Estimates, from a fitted model

# ML-estimated static dielectric constant; ML-estimated melting point [kelvin]; ML-estimated fundamental gap [electronvolts]
Li3TaB0.073Bi0.003O4.115: 15.8 1600 4.8
CaTi2PbO6: 406 1700 3.4
Cd0.95Hg0.05S: 9.1 1600 2.2
Cs3Eu2I9: 6.9 820 1.9
TePbO4: 26.1 1300 3.2
Mg1.8Fe0.209Al0.011GeO4 [Pnma]: 8.0 1800 3.9
Zn6PO8: 9.7 1700 4.0
Sr3InTa3O12: 30.0 1900 4.3
Ba2MgO2Cl2: 12.4 1400 5.1
EuNO4: 8.4 950 3.3
Ni0.3Cu0.7WO4: 14.4 1600 2.4
Bi2MgSnS6: 39.9 1100 1.2
CsNb2AlO7: 25.1 1700 3.9
LiBr0.5Cl0.5: 12.0 800 7.8
Mg0.6Co0.4O: 11.4 2100 3.4
Eu0.12La0.88VO4: 12.9 1800 3.4